Predictions of a model fitted to DFT for materials that may not exist (not calculations).

[ML-r2SCAN] RbBa2SbO5 (Immm): cohesive energy Ec including the spin-orbit interaction = 4.73 eV atom⁻¹
[ML-r2SCAN] TiTa14Cr (Cmmm): vm = 2.24 km s⁻¹
[ML-r2SCAN] ScPd5Ag2 (#139): imaginary dielectric function ε2 (interband only) at 3 eV = 13.3
[ML-r2SCAN+rVV10 shifted to the HSE06 gap] Cs4La4Sb3Te12As (Pnma): static refractive index n(0) = 3.01